Surrogate-model predictions

When Sn on Si's site next to interstitial Cr in 4H-SiC [P63mc] is calculated with ML-predicted DFT-HSE06 (remark: shallow levels aren't counted), the trap level E_t − E_v (0/+) is 2.4 eV.

When the La_Al–S_N center in wurtzite AlN is calculated with ML-predicted DFT-HSE06 (remark: shallow levels aren't counted), the trap level E_t − E_v (+/2+) is 0.19 eV.

When the As_Hf–In_Hf center in monoclinic HfO2 is calculated with surrogate DFT-HSE06, the binding energy E_b (As_Hf[3−] + In_Hf[−] → (As_Hf-In_Hf)[4−], positive means attraction) is -0.38 eV.

We ran estimated DFT-HSE06 on the Ga_i–H_i center in wurtzite GaN (remark: shallow levels aren't counted) and found that its trap level E_t − E_v (0/2+) is 2.55 eV.

When the Ca_Ga–Nb_Ga center in monoclinic Ga2O3 is calculated with ML-predicted DFT-HSE06, the binding energy E_b (Ca_Ga[0] + Nb_Ga[2+] → (Ca_Ga-Nb_Ga)[2+], positive means attraction) is 0.5 eV.

We ran ML-predicted DFT-HSE06 on the F_i–O_i center in α-quartz SiO2 [P3221] (remark: shallow levels aren't counted) and found that its trap level E_t − E_v (3−/−) is 5.3 eV.

When the Sn_Al–Cu_i center in α-Al2O3 [R-3c] is calculated with surrogate DFT-HSE06, the binding energy E_b (Sn_Al[+] + Cu_i[+] → (Sn_Al-Cu_i)[2+], positive means attraction) is -0.27 eV.

We ran ML-DFT-HSE06 on the Ni_Ga–F_i center in zinc blende GaAs and found that its binding energy E_b (Ni_Ga[−] + F_i[+] → (Ni_Ga-F_i)[0], positive means attraction) is 0.56 eV.